Surrogate-model predictions

## Fd-3m SrPd2(111) on Fm-3m ZrO2(111)
ML-estimated r2SCAN+rVV10 results
remark: this method failed a lab check: work of separation
interfacial work of separation: 1.19 J m⁻²

## TaN(10$\bar{1}$0) (P$\bar{6}$m2) on top of monoclinic As$_{2}$S$_{3}$(010)
ML-estimated r2SCAN+rVV10 results
remark: this method failed a lab check: work of separation
interfacial work of separation: 0.3 J m⁻²

## P-6m2 WC(11-20) on C2/m HgCdO2(11-1)
ML-estimated r2SCAN+rVV10 results
remark: this method failed a lab check: work of separation
interfacial work of separation: 2.97 J m⁻²

## cubic SrTiO$_{3}$(100) on top of cubic Si(110)
ML-estimated r2SCAN+rVV10 results
interfacial work of separation: 1.48 J m⁻²

## hexagonal AgAlO$_{2}$(10$\bar{1}$0) on top of hexagonal WS$_{2}$(0001)
ML-estimated r2SCAN+rVV10 results
interfacial work of separation: 0.37 J m⁻²

## hexagonal Os(10$\bar{1}$0) on top of cubic ZnGa$_{2}$O$_{4}$(100)
ML-estimated r2SCAN+rVV10 results
remark: this method failed a lab check: work of separation
interfacial work of separation: 2.14 J m⁻²

## cubic PdCu$_{3}$(110) on top of trigonal SrMg$_{2}$N$_{2}$(0001)
ML-estimated r2SCAN+rVV10 results
remark: this method failed a lab check: work of separation
interfacial work of separation: 1.83 J m⁻²

## hexagonal YCo$_{5}$(10$\bar{1}$0) on top of tetragonal Sn(100)
ML-estimated r2SCAN+rVV10 results
interfacial work of separation: 3.34 J m⁻²